Calculated results with some random noise added

compound	symmetry	case	method	remark	result
wurtzite gallium nitride	No. 186	pair made of a Sc substitutional on Ga and a C substitutional on N	approximate HSE	-	transition level above valence band (+3/0) -0.11 eV
monoclinic HfO2	P21/c	Ba on Hf's site next to Ca on Hf's site	approximate HSE	the host may rearrange around Ba_Hf–Ca_Hf(0); the host may rearrange around Ba_Hf–Ca_Hf(-2)	transition level above valence band (0/-2) 1.62 eV
alpha-quartz silica	-	pair made of a F substitutional on O and a B substitutional on Si	approximate HSE	B_Si–F_O(-2) has rearranged away from the named sites	transition level above valence band (0/-2) 7.43 eV
alpha-aluminum oxide	-	pair made of a Zr substitutional on Al and a Hf substitutional on Al	approximate HSE	-	binding energy (positive if they attract) (between neutral defects) 1.43 eV
4H-silicon carbide	No. 186	pair made of interstitial F and a Ge substitutional on Si	approximate HSE	-	binding energy (positive if they attract) (Ge_Si(0) + F_i(+1) → Ge_Si–F_i(+1)) -0.22 eV